ML estimates for known or invented materials (not calculations)

LaHfORu2 [C2/m] by ML-HSE06 → predicted band gap 0.00 eV
Zr3Ni4Bi2Sb2 [I-42m] by ML-HSE06 → predicted band gap 0.70 eV
Ca2Pu7O16 [R-3] by ML-HSE06 with spin-orbit coupling → predicted band gap 2.36 eV
NaMgZnIO6 [R3] by ML-HSE06 → predicted band gap 3.76 eV
Rb6Tl9Pd4S6 [P2] by ML-HSE06 → predicted band gap 0.00 eV
LiBC16S9N16 [P2_1/m] by ML-HSE06 → predicted band gap 1.78 eV
NbAl2GaRh2 [P4/mmm] by ML-HSE06 → predicted band gap 0.00 eV
LiPSe [Pnma] by ML-HSEsol → predicted band gap 1.29 eV
Al2(CN2)3 [C2/m] by ML-HSE06 → predicted band gap 3.33 eV
NiGeF6 [P-31c] by ML-HSE06 → predicted band gap 6.26 eV
LiCuH3 [Pm-3m] by ML-HSE06 → predicted band gap 0.00 eV
CsRb4SnP3 [C2/m] by ML-HSE06 → predicted band gap 1.39 eV
Au3Se5 [P1] by ML-HSE06 → predicted band gap 0.31 eV
NdS3 [Cmcm] by ML-HSE06 (remark: 4f levels left out) → predicted band gap 1.29 eV
ordered KMgAs0.5P0.5 [P4mm] by ML-HSE06 → predicted band gap 2.23 eV
CaTe4O9 [C2/c] by ML-HSE06 → predicted band gap 4.41 eV